| Compound | Theory | Remark | Average cation CN |
|---|---|---|---|
| melt-quenched amorphous titanium zirconium tellurium oxide (Ti₀.₄₃Zr₀.₃₂Te₀.₂₅O₂) | ML-r2SCAN+rVV10 | a learned potential made the glass | 5.47 |
| melt-quenched amorphous SiBaBiOx (Si:Ba:Bi = 66:19:15) | ML-r2SCAN+rVV10 | a learned potential made the glass | 4.81 |
| melt-quenched amorphous TaHfZrOx (Ta:Hf:Zr = 52:28:20) | ML-r2SCAN+rVV10 | a learned potential made the glass | 6.09 |
| melt-quenched amorphous GaHfGeOx (Ga:Hf:Ge = 41:38:21) | ML-r2SCAN+rVV10 | a learned potential made the glass | 5.24 |
| amorphous Si80Ca20 oxynitride with 59% N | ML-r2SCAN+rVV10 | a learned potential made the glass | 4.43 |
| melt-quenched amorphous BaSiYOx (Ba:Si:Y = 52:40:8) | ML-r2SCAN+rVV10 | a learned potential made the glass | 5.85 |
| melt-quenched amorphous In-Sn-Zn-O (cation ratio In:Sn:Zn = 63:21:16) | ML-r2SCAN+rVV10 | a learned potential made the glass | 5.49 |
| melt-quenched amorphous yttrium magnesium oxide (Mg/(Y+Mg) = 0.16) | ML-r2SCAN+rVV10 | a learned potential made the glass | 5.80 |